Values estimated by a neural network for real and hypothetical materials (not simulated directly):

## IrW electrode on a-ZrO₂, interfacial oxygen 7 nm⁻²
ML-r²SCAN results
remark: a learned potential made the glass; this method failed a lab check
effective work function: 5.05 eV

## Ge₇Te₄ (space group P2₁2₁2, No. 18), (001) surface plane
ML-RPBE results
adsorption energy of H by RPBE: 0.41 eV

## ZnKP₃O₉ (space group P2₁/c, No. 14)
ML-r²SCAN results
mean electron effective mass: 0.53 m_e

## W alloyed with I (T = 500 K)
ML-r²SCAN results
free energy of segregation to grain boundaries: -2.38 eV

## NbSrO₃ (space group P4₂mc, No. 105)
ML-r²SCAN+rVV10 results
bulk modulus: 183 GPa

## Ca₂Si (space group Fm3̄m, No. 225)
ML-r²SCAN results
mean lattice thermal conductivity with one isotope of each element at 300 K by the Boltzmann equation in r2SCAN: 8.7 W/(m K)

## aluminum silicon oxynitride glass (Al₀.₅₄Si₀.₄₆O₀.₉₀₁N₀.₅₅₂)
an ML model of a learned potential results
density: 2.84 g/cm³

## Au₄CuMg₃ (space group P4/mmm, No. 123)
ML-r²SCAN results
bulk modulus: 104 GPa